Machine-learning estimates, not calculations

[estimated r2SCAN+rVV10] β-ZrMo2O8(001)/orthorhombic PdSe2(001) interface: ideal work of separation = 0.28 J m-2
[estimated r2SCAN+rVV10] TiSi2(001) [Cmcm]/chalcopyrite MgGeAs2(110) interface (remark: this method failed a lab check: work of separation): ideal work of separation = 1.36 J m-2
[estimated r2SCAN+rVV10] α-GaGeTe(0001)/tetragonal SrHCl(001) interface: ideal work of separation = 0.16 J m-2
[estimated r2SCAN+rVV10] hexagonal Ti(0001)/orthorhombic ZrGe2(021) interface: ideal work of separation = 3.73 J m-2
[estimated r2SCAN+rVV10] α-Pt2Si(100)/cubic LaRh2(100) interface: ideal work of separation = 3.17 J m-2
[estimated r2SCAN+rVV10] cubic Sc3InN(110)/orthorhombic Li2PdO2(001) interface (remark: this method failed a lab check: work of separation): ideal work of separation = 2.72 J m-2
[estimated r2SCAN+rVV10] Li(110)–B-terminated HfB2(0001) interface (remark: this method has passed no lab check, and failed one on pairs that react): ideal work of separation = 4.31 J m-2
[estimated r2SCAN+rVV10] I4/mcm Hf2Si(001) on Fm-3m ErAs(100): ideal work of separation = 2.56 J m-2
[estimated r2SCAN+rVV10] rhombohedral KTbS2(0001)/cubic Rb2PtCl6(110) interface: ideal work of separation = 0.3 J m-2
[estimated r2SCAN+rVV10] TiSi2(001) [Fddd]/bcc Li(100) interface: ideal work of separation = 1.6 J m-2
[estimated r2SCAN+rVV10] cubic Fe4N(100)/cubic KMgF3(100) interface (remark: this method failed a lab check: work of separation): ideal work of separation = 1.1 J m-2
[estimated r2SCAN+rVV10] hexagonal ZrNi3(0001)/hexagonal Tm(0001) interface: ideal work of separation = 3.68 J m-2
[estimated r2SCAN+rVV10] fcc Au(111)/hexagonal LaZn5(0001) interface: ideal work of separation = 2.94 J m-2
[estimated r2SCAN+rVV10] fluorite-type NiSi2(110)/hexagonal LiO(0001) interface (remark: this method failed a lab check: work of separation): ideal work of separation = 0.85 J m-2
[estimated r2SCAN+rVV10] Pmmn Ag3Sn(100) on P6/mmm YB2(11-20): ideal work of separation = 1.96 J m-2
[estimated r2SCAN+rVV10] cubic Pd3Sn(111)/fluorite-type NiSi2(111) interface: ideal work of separation = 2.69 J m-2
[estimated r2SCAN+rVV10] cubic ScPd3(110)/rhombohedral LaCuO3(01-12) interface: ideal work of separation = 4.44 J m-2
[estimated r2SCAN+rVV10] cubic ScAl3(111)/cubic ThN(111) interface: ideal work of separation = 2.61 J m-2
[estimated r2SCAN+rVV10] cubic ZnS(110)/tetragonal Ba2ZrO4(001) interface: ideal work of separation = 0.51 J m-2
[estimated r2SCAN+rVV10] Ir(111) on NaTaO3(010) (orthorhombic perovskite structure) (remark: this method failed a lab check: a work of adhesion's change between two substrates): ideal work of separation = 0.81 J m-2
[estimated r2SCAN+rVV10] trigonal SnS2(0001)/wurtz-stannite Cu2MgSiS4(010) interface: ideal work of separation = 0.32 J m-2
[estimated r2SCAN+rVV10] cubic ZrRh3(110)/tetragonal ScVO4(101) interface (remark: this method failed a lab check: work of separation): ideal work of separation = 2.08 J m-2
[estimated r2SCAN+rVV10] Cmc21 Mg2PN3(100) on Fm-3m Mg2Sn(111): ideal work of separation = 0.93 J m-2
[estimated r2SCAN+rVV10] tetragonal Nb4O5(201)/trigonal ZrSe2(0001) interface (remark: this method failed a lab check: work of separation): ideal work of separation = 0.75 J m-2